Surrogate-model predictions

Formula  Symmetry  System  Method  Result
corundum (Al₂O₃)  -  silicon–silicon complex (Si_Al–Si_O)  ML-DFT-HSE06  binding energy of the complex for neutral pair from neutral constituents (energy released on pairing) 4.99 eV
wurtzite GaN  -  rhenium–nickel complex (Re_Ga–Niᵢ)  ML-predicted DFT-HSE06  binding energy of the complex for (Re_Ga–Niᵢ)²⁺ from Re_Ga⁺ + Niᵢ⁺ (energy released on pairing) 0.19 eV
α-quartz SiO₂  -  cadmium–oxygen complex (Cd_Si–Oᵢ)  estimated DFT-HSE06  binding energy of the complex for (Cd_Si–Oᵢ)²⁻ from Cd_Si²⁻ + Oᵢ⁰ (energy released on pairing) 0.33 eV
ferroelectric orthorhombic HfO₂  -  indium–magnesium complex (In_Hf–Mg_Hf)  ML-DFT-HSE06  binding energy of the complex for neutral pair from neutral constituents (energy released on pairing) 0.99 eV
monoclinic ordered Hf₀.₅Zr₀.₅O₂  Pc  aluminum–tungsten complex (Al_Hf–W_Hf), ordered alloy  surrogate DFT-HSE06  binding energy of the complex for (Al_Hf–W_Hf)⁻ from Al_Hf⁻ + W_Hf⁰ (energy released on pairing) 0.07 eV
wurtzite ZnO  P63mc  Sn on Zn's site next to interstitial Zn  surrogate DFT-HSE06  binding energy of the complex for (Sn_Zn–Znᵢ)²⁺ from Sn_Zn⁺ + Znᵢ²⁺ + e⁻ (energy released on pairing) 0.05 eV
Si-I  -  lithium–lithium complex (Liᵢ–Liᵢ)  ML-estimated DFT-HSE06  binding energy of the complex for (Liᵢ–Liᵢ)²⁺ from Liᵢ⁺ + Liᵢ⁺ (energy released on pairing) -0.39 eV
monoclinic Ga₂O₃  -  niobium–chlorine complex (Nb_Ga–Clᵢ)  estimated DFT-HSE06  binding energy of the complex for (Nb_Ga–Clᵢ)⁰ from Nb_Ga⁰ + Clᵢ⁰ (energy released on pairing) 0.81 eV